Neural-network predictions for known or invented materials (not calculations)

β-RbMnCl3·2H2O was studied in ML-r2SCAN+U and HSE06, where its total (electronic + ionic) dielectric constant equals 7. Interstitial O in Si7ZrO16 (space group P1) was studied in ML-r2SCAN with HSE06 band edges (remark: further charges may be stable), where its (0/+1) CTL above the VBM equals 1.1 eV. calcium stannate/strontium stannate on Ca0.5Pb0.5Zr0.5Hf0.5O3(001) was studied in an ML model of a dielectric-dependent hybrid with spin–orbit coupling (remark: this method failed a lab check), where its conduction band offset ΔEc (positive if lower in the first layer) equals -0.3 eV. Within ML-DFT-HSE06, the point defect Nd_Hf in HfSnSi2O7 (space group C2) (remark: further charges may be stable; 4f levels left out) is found to have a (0/+1) CTL above the VBM of 0.4 eV. Within ML-r2SCAN+rVV10 with HSE06 band edges, rhodium(111) deposited on rhombohedral alumina(0001), coincidence cell 3 (remark: this method failed a lab check) is found to have a φBn of 5.0 eV. As dissolved in Rh at 450 K was studied in ML-DFT-r2SCAN, where its Gibbs free energy of grain boundary segregation equals -0.9 eV. Within ML-RPBE, the (110) face of Ta5Se4 (space group I4/m) is found to have a RPBE adsorption energy of CO of -1.1 eV. Within ML-DFT-r2SCAN, the neutral point defect v_Te in Sr10As2Te7 (space group P21/c) (μ_Te at the Te-rich limit) is found to have a formation energy of 4.5 eV. amorphous Hf47C41Sc7Si5 oxide was studied in ML-r2SCAN+rVV10 (remark: a learned potential made the glass), where its energy of formation ΔEf equals -3.1 eV atom⁻¹. Within ML-HSE06 with spin–orbit coupling, Si0.8125Ge0.0625Sn0.125/germanium on Si0.25Ge0.75(001) (remark: this method failed a lab check) is found to have a valence band offset ΔEv (positive if lower in the second layer) of -0.5 eV. KEu3F10 (space group Fm-3m) (at T = 300 K) was studied in ML-DFT-r2SCAN, where its lattice thermal conductivity κl in the absence of isotopic disorder equals 2.3 W/(m K). The (001) face of digallium trisulfide (Ga2S3) (space group Pnma) (from the bulk band edges) was studied in ML-DFT-HSE06, where its ionization potential equals 6.8 eV.